Machine-learned estimates follow: all values approximate what the named method would give, and none is a calculation or measurement. Some random noise has been added.

The segregation energy (negative when the best interface site is more stable than a site inside the semiconductor) obtained with estimated r2SCAN for the Sb-on-Si substitution at an interface site in the Gd (hcp)/Si(001) stack (remark: an idealized interface) is -1.1 eV.
The estimated HSE06 number for the binding energy (cost of moving the two defects far apart, all species neutral) of a complex of Cd at a site normally held by Ge and Y on the Ge sublattice at nearest-neighbour separation in germanium is 1.60 eV.
Within the estimated r2SCAN approximation, the work of separation for the TiAl(101)/Al-ended Ti2AlN(0001) (211 MAX structure) stack with 1.0e15 atoms/cm² of N between the layers (remark: not checked against measurements) takes the value 1.7 J/m².
The entry for an interstitial C atom at the interface between Na and Ge(110) (remark: an idealized interface) records the estimated r2SCAN dopant segregation energy as -2.2 eV.
At the estimated HSE06 level, the defect-pair binding energy for the Au_Ge substitutional defect adjacent to a single Y atom replacing Ge in SiGe (F-43m) (remark: all defects neutral) is 0.9 eV.
The estimated r2SCAN value of the interface segregation energy for the amorphous Hf0.7Al0.3O1.59N0.18/SiGe(001) heterointerface hosting a substitutional C atom (remark: an idealized interface; a learned potential made the glass) is -0.7 eV.
Here the relaxed work of separation (impurity left on the energetically preferred surface) for the Ni(001)/Ta-ended TaN(0001) (ε-TaN structure) stack with Ti at 2/3 monolayer coverage between the layers (remark: not checked against measurements) is given by estimated r2SCAN as 4.8 J/m².
For the interface between Au(111) and C40-type NbSi2(11-21) containing an amount of Ti equivalent to 0.56 ML (remark: not checked against measurements), we find the estimated r2SCAN relaxed separation work (lower of the values for leaving the impurity on the film or on the substrate) to be about 3.2 J/m2.
For Ru(0001)/BaSO4(100) (baryte structure) with 3.2 atoms/nm² of Cl between film and substrate (remark: not checked against measurements), the relaxed work of separation (impurity left on the energetically preferred surface) expected from estimated r2SCAN is 0.2 J/m².
The estimated HSE06 value of the pair stabilization energy (energy saved by combining two neutral defects into a neutral complex) for a single Hf interstitial adjacent to an extra Ag atom between lattice sites in 3C-SiC is about 2.43 eV.
